Values estimated by a neural network for possibly hypothetical materials (not simulated directly).

ML-r2SCAN gives TiB2 (I41/amd) a room-temperature resistivity of 7.5 μΩ·cm.

ML-PBEsol predicts that Sc5Ge2S3 (C2/m) has a room-temperature resistivity of 20.5 μΩ·cm.

ML-r2SCAN gives Os2ZrSi2 (I4/mmm) a room-temperature resistivity of 18.7 μΩ·cm.

ML-r2SCAN predicts that MnV3 (R-3m) has a room-temperature resistivity of 21.2 μΩ·cm.

ML-PBEsol predicts that CaCo2Sn2 (I4/mmm) has a room-temperature resistivity of 32.6 μΩ·cm.

ML-r2SCAN gives Zn2IrSc8 (C2/m) a room-temperature resistivity of 141 μΩ·cm.

ML-r2SCAN gives Au2SrSi2 (I4/mmm) a room-temperature resistivity of 15.6 μΩ·cm.

ML-PBEsol predicts that Bi3ZnBa2 (Pmm2) has a room-temperature resistivity of 88 μΩ·cm.

ML-r2SCAN gives IrCo3 (P63/mmc) a room-temperature resistivity of 14.8 μΩ·cm.

ML-r2SCAN gives Be2Y (Fd-3m) a room-temperature resistivity of 33.7 μΩ·cm.

ML-r2SCAN predicts that Ir3PtCa2 (P6/mmm) has a room-temperature resistivity of 35.8 μΩ·cm.

ML-r2SCAN predicts that Co2Ni2Ru3 (P312) has a room-temperature resistivity of 27.3 μΩ·cm.